Rough figures, taken from calculations and perturbed at random

According to approximate HSE06, the Zr_Hf-O_i complex in HfO2 (space group Pca21) (remark: the host may rearrange around Zr_Hf–O_i(+2); the host may rearrange around O_i(+2)) has a fixed-charge binding energy for Zr_Hf(0) + O_i(+2) → Zr_Hf–O_i(+2) of 0.12 eV.

At the approximate HSE06 level, a silicon-site vacancy adjacent to substitutional vanadium on the silicon site in 4H-silicon carbide (remark: vanadium_Si–v_Si(0) can rearrange into a lower defect; vanadium_Si–v_Si can rearrange into a lower defect; v_Si can rearrange into a lower defect) shows an E_bind (neutral pair from neutral constituents, positive = bound) of 1.03 eV.

At the approximate HSE06 level, substitutional Al on the Si site and an interstitial K atom side by side in alpha-quartz SiO2 (space group P3221) shows a ε(+1/0) − E_V of 0.33 eV.

At the approximate HSE06 level, the Hf_Ga-Ti_Ga complex in β-Ga2O3 shows a pair binding energy for a Fermi level at the host's own trapped hole's level of -0.73 eV.

According to approximate HSE06, a nearest-neighbor pair of substitutional N on the O sublattice and Al at a Ge site in rutile GeO2 (remark: Al_Ge–N_O(+3) has rearranged away from the named sites) has a E(+3/-1) − E_VBM of 0.82 eV.

According to approximate HSE06, N on the O sublattice paired with the Ti-on-Hf substitution at nearest-neighbour distance in HfZrO4 (space group Pc) (an ordered alloy) has a -2/-3 level, VBM-referenced of 5.44 eV.

At the approximate HSE06 level, Ga on Al's site next to interstitial O in α-Al2O3 (remark: the host may rearrange around Ga_Al–O_i(+2)) shows a binding energy of the complex formed via Ga_Al(+1) + O_i(+1) → Ga_Al–O_i(+2) of 0.23 eV.

According to approximate HSE06, B occupying one Al site with S on the N sublattice as its nearest neighbour in wurtzite AlN (space group P63mc) has a reaction energy gain for B_Al(0) + S_N(0) + e⁻ → B_Al–S_N(-1) of 1.46 eV.

According to approximate HSE06, an extra Cl atom between lattice sites immediately neighbouring the Sb-on-Si substitution in diamond cubic Si (space group Fd-3m) has a binding energy (positive if they attract) (Sb_Si(+1) + Cl_i(0) + e⁻ → Sb_Si–Cl_i(0)) of 0.84 eV.